# ML estimates (not first-principles results)

ML-r2SCAN gives RbTaO₅Se (space group Pbcm) a CB1–CB2 separation of 0.02 eV.
ML-r2SCAN predicts that Dy₃S₂Cl₅ (space group Pnma) has a CB1–CB2 separation of 0.00 eV.
ML-r2SCAN+rVV10 gives BiSb6O4F25 (space group P-1) a CB1–CB2 separation of 0.60 eV.
ML-r2SCAN gives CuAg₃S₂ (space group I4₁/a) a CB1–CB2 separation of 0.31 eV.
ML-r2SCAN gives Pd₂MgSr₇O₁₂ (space group R32) a CB1–CB2 separation of 0.00 eV.
ML-r2SCAN gives ordered SrZr₀.₅Ti₀.₅O₃ (space group P2₁/c) a CB1–CB2 separation of 0.00 eV.
ML-r2SCAN+rVV10 gives Au₂CdF₈ (space group C2/m) a CB1–CB2 separation of 0.45 eV.
ML-r2SCAN gives HfGaScO₅ (space group Pm) a CB1–CB2 separation of 0.57 eV.
ML-r2SCAN predicts that KRb₂AsF₆ (space group Fm3̄m) has a CB1–CB2 separation of 0.30 eV.
ML-r2SCAN+rVV10 gives Na2KAlAs2 (space group Ibam) a CB1–CB2 separation of 0.82 eV.
ML-r2SCAN+rVV10 predicts that FeN₃H₉Cl₃ (space group P1̄) has a CB1–CB2 separation of 0.03 eV.
ML-r2SCAN gives TiTeF₈ (space group I4̄) a CB1–CB2 separation of 0.02 eV.
ML-r2SCAN gives CuLa₂Se₄ (space group P2₁/c) a CB1–CB2 separation of 0.00 eV.
ML-r2SCAN+rVV10 gives Ge₃H₁₃Cl₂Zr₃OPt (space group P1̄) a CB1–CB2 separation of 0.25 eV.
ML-r2SCAN gives pyrite-type RuSe₂ a CB1–CB2 separation of 1.72 eV.
ML-r2SCAN+rVV10 predicts that N₈H₁₄O₈ (space group P1̄) has a CB1–CB2 separation of 0.11 eV.
ML-r2SCAN+rVV10 predicts that AgCuRb₄As₂ (space group C2/m) has a CB1–CB2 separation of 0.41 eV.
ML-r2SCAN+rVV10 gives RhCs₅O₂Se (space group P4/mmm) a CB1–CB2 separation of 0.25 eV.
ML-r2SCAN+rVV10 gives C₁₉H₁₆FeOSe (space group P1) a CB1–CB2 separation of 0.09 eV.
ML-r2SCAN+rVV10 gives ZnAl4Sb4Te (space group R3m) a CB1–CB2 separation of 0.06 eV.
ML-r2SCAN+rVV10 predicts that AgRb₄NaSb₂ (space group P6̄m2) has a CB1–CB2 separation of 1.15 eV.
ML-r2SCAN predicts that Zr₂Cs₂O₅ (space group Pnna) has a CB1–CB2 separation of 0.07 eV.
ML-r2SCAN+rVV10 predicts that Ge₄H₃CuCl₂N₂ (space group P2₁/c) has a CB1–CB2 separation of 0.06 eV.
ML-r2SCAN+rVV10 predicts that AgYSrTe₂Se (space group Cmcm) has a CB1–CB2 separation of 0.20 eV.